Lu2Tc3Ni2O13 in I4/m was studied in ML-r²SCAN+U, where its ω_p equals 0.90 eV.

amorphous As35La20Se45 was studied in ML-r²SCAN with HSE06's shift (remark: a learned potential made the glass; this method failed a lab check), where its estimated Tauc optical gap equals 1.64 eV.

Within ML-r²SCAN, quasi-harmonic to first order, Ba3 Ir1 O5 in Immm is found to have a direction-averaged linear expansion coefficient α_L(300 K) computed with the r2SCAN functional of 11.0 ppm/°C.

Within ML-r2SCAN, SbTl on a-Al2O3 (remark: a learned potential made the glass) is found to have an unrelaxed work of separation of 0.27 J/m².

Within ML-r2SCAN, the Si–Fe antisite pair in Fe1 Si3 in P4/mmm (charge: 0) is found to have a ΔE for site exchange of a nearby atom pair of 2.75 eV.

Within ML-r²SCAN+rVV10, amorphous Si0.82Na0.12B0.06O1.79 (remark: a learned potential made the glass) is found to have a Young's modulus (Y) of 59 GPa.

Within ML-r²SCAN+rVV10, P4/nmm CaHI(001) on Cmmm BiTi8O7(010) (remark: this method failed a lab check) is found to have a work of separation (WoS) of 0.42 J/m².

monolayer SnSe on a TiC(100) electrode was studied in ML-r²SCAN+rVV10, where its unrelaxed work of separation W_sep equals 0.75 J/m².